amorphous Zr₄Si₂₀Se₇₆ was studied in ML-r2SCAN+rVV10 (remark: a learned potential made the glass), where its Young's modulus equals 12.6 GPa.
Within ML-r2SCAN+rVV10, amorphous Si₀.₆₃Ba₀.₁₈B₀.₁Hf₀.₀₉O₀.₇₀₈N₀.₇₀₈ (remark: a learned potential made the glass) is found to have a Young's modulus of 96 GPa.
amorphous 45PbO·25HfO₂·22SiO₂·8TiO₂ was studied in ML-r2SCAN+rVV10 (remark: a learned potential made the glass), where its Young's modulus equals 55 GPa.
amorphous Ge58Y33Hf9 oxide was studied in ML-r2SCAN+rVV10 (remark: a learned potential made the glass), where its Young's modulus equals 91 GPa.
Within ML-r2SCAN+rVV10, amorphous Sr₃₆C₂₈H₃₆ (2.325 g/cm3) (remark: a learned potential made the glass) is found to have a Young's modulus of 58 GPa.
amorphous 78.6Al₂O₃·21.4CaO was studied in ML-r2SCAN+rVV10 (remark: a learned potential made the glass), where its Young's modulus equals 137 GPa.
amorphous Ti₀.₄₇Al₀.₃₆Y₀.₁₇O₁.₁₁₆N₀.₄₁₃ was studied in ML-r2SCAN+rVV10 (remark: a learned potential made the glass), where its Young's modulus equals 145 GPa.
Within ML-r2SCAN+rVV10, amorphous Ge14Si11As7Se68 (remark: a learned potential made the glass) is found to have a Young's modulus of 13.0 GPa.
Within ML-r2SCAN+rVV10, amorphous In₁₃Sb₁₅Te₁₈Se₅₄ (remark: a learned potential made the glass) is found to have a Young's modulus of 22.7 GPa.
amorphous 29.5La₂O₃·25.6Y₂O₃·23.3BaO·21.7SiO₂ was studied in ML-r2SCAN+rVV10 (remark: a learned potential made the glass), where its Young's modulus equals 76 GPa.
Within ML-DFT-r2SCAN, amorphous Ni₄₉Co₃₄B₁₇ (remark: a learned potential made the glass; the modulus is about 15% above a fully relaxed glass's) is found to have a Young's modulus of 144 GPa.
Within ML-r2SCAN+rVV10, amorphous Ga₁₄Al₈Se₇₈ (remark: a learned potential made the glass) is found to have a Young's modulus of 19.7 GPa.